Learned estimates of DFT results for known or invented materials:

Calculations on Th3RhTe2 (space group C2/m) with ML-r²SCAN+rVV10 yield an energy of formation of -1.20 eV per atom.
With ML-PBEsol, we obtain for La3CoSi3 (space group C2/m) an energy of formation of -0.67 eV per atom.
With ML-r²SCAN+rVV10, we obtain for orthorhombic Sn8InCs5 (space group Amm2) an energy of formation of -0.31 eV per atom.
With ML-r²SCAN+D4, we obtain for YTe3 (space group Cmcm) an energy of formation of -1.09 eV per atom.
Calculations on trigonal Mn2HfC2 (space group P-3m1) with ML-r²SCAN yield an energy of formation of -0.35 eV per atom.
With ML-r²SCAN, we obtain for monoclinic Pd3Ni9ErY3 (space group Pm) an energy of formation of -0.46 eV per atom.
With ML-r²SCAN+U+rVV10, we obtain for Mg2MnBr6 (space group P-31m) an energy of formation of -1.54 eV per atom.
With ML-r²SCAN, we obtain for trigonal GaAg2Y3 (space group P-3m1) an energy of formation of -0.45 eV per atom.
With ML-r²SCAN+rVV10, we obtain for triclinic Y4Ca2Te5Cl2 (space group P-1) an energy of formation of -1.83 eV per atom.
Calculations on La2ICl5 (space group Cm) with ML-r²SCAN+rVV10 yield an energy of formation of -2.65 eV per atom.
With ML-r²SCAN, we obtain for orthorhombic ZnY2BaO5 (space group Immm) an energy of formation of -3.16 eV per atom.
Calculations on cubic AlHfLi2 (space group F-43m) with ML-r²SCAN yield an energy of formation of -0.04 eV per atom.